Machine-learning estimates, not calculations

With ML-r2SCAN+rVV10, we obtain for WB (001) [I41/amd] on TaB (111) [Cmcm] an ideal work of separation (W_sep) of 4.9 J m-2.
Calculations on Bi (01-15) [R-3m] on Mg2Ge (111) [Fm-3m] with ML-r2SCAN+rVV10 (remark: this method failed a lab check: work of separation) yield an ideal work of separation (W_sep) of 0.64 J m-2.
With ML-r2SCAN+rVV10, we obtain for PdCoO2 (01-12) [R-3m] on BaBiO3 (111) [C2/m] (remark: this method failed a lab check: work of separation) an ideal work of separation (W_sep) of 1.41 J m-2.
With ML-r2SCAN+rVV10, we obtain for VIr3 (111) [Pm-3m] on ZnS (110) [F-43m] (remark: this method failed a lab check: work of separation) an ideal work of separation (W_sep) of 1.83 J m-2.
With ML-r2SCAN+rVV10, we obtain for LaPt2 (111) [Fd-3m] on Ir (100) [Fm-3m] an ideal work of separation (W_sep) of 4.3 J m-2.
With ML-r2SCAN+rVV10, we obtain for ZnO (0001)A [P63mc] on MgCl2 (0001) [P-3m1] an ideal work of separation (W_sep) of 0.52 J m-2.
Calculations on Sc5Ge3 (10-11) [P63/mcm] on Be (0001) [P63/mmc] with ML-r2SCAN+rVV10 yield an ideal work of separation (W_sep) of 2.3 J m-2.
Calculations on SrMg (100) [Pm-3m] on BaSnO3 (100) [Pm-3m] with ML-r2SCAN+rVV10 (remark: this method failed a lab check: work of separation) yield an ideal work of separation (W_sep) of 3.31 J m-2.
With ML-r2SCAN+rVV10, we obtain for the Pt (001)–Hf-ended aluminium diboride-structured HfB2 (0001) interface (remark: this method has passed no lab check, and failed one on pairs that react) a separation work of 6.98 J m-2.
With ML-r2SCAN+rVV10, we obtain for Bi3Se4 (0001) [R-3m] on TaNi2 (112) [I4/mmm] an ideal work of separation (W_sep) of 2.32 J m-2.
Calculations on MoB (001) [I41/amd] on Dy (0001) [P63/mmc] with ML-r2SCAN+rVV10 yield an ideal work of separation (W_sep) of 3.72 J m-2.
Calculations on Cr3C2 (100) [Pnma] on ScAl3 (100) [Pm-3m] with ML-r2SCAN+rVV10 yield an ideal work of separation (W_sep) of 4.02 J m-2.
Calculations on C2/m Ga2O3(100) on Pmmm KAuO2(010) with ML-r2SCAN+rVV10 yield an ideal work of separation (W_sep) of 0.37 J m-2.
Calculations on AgScSe2 (10-10) [P-3m1] on Cu2MgSiSe4 (010) [Pmn21] with ML-r2SCAN+rVV10 yield an ideal work of separation (W_sep) of 0.65 J m-2.
With ML-r2SCAN+rVV10, we obtain for Mo3Ge (111) [Pm-3n] on Th (100) [Fm-3m] an ideal work of separation (W_sep) of 3.54 J m-2.
Calculations on I4/mcm Ni2B(101) on Immm Sr2PdO3(001) with ML-r2SCAN+rVV10 (remark: this method failed a lab check: work of separation) yield an ideal work of separation (W_sep) of 1.42 J m-2.